Estimates from a network trained on simulations for known or invented materials (not first-principles results).

* HfTa7W4 intermetallic in P6/mmm, (11-21)-oriented surface: ML-r2SCAN vacuum work function 4.08 eV
* potassium radium bismuth oxide K2RaBi2O7 in I4/mmm: ML-r2SCAN ΔE_f -1.58 eV atom⁻¹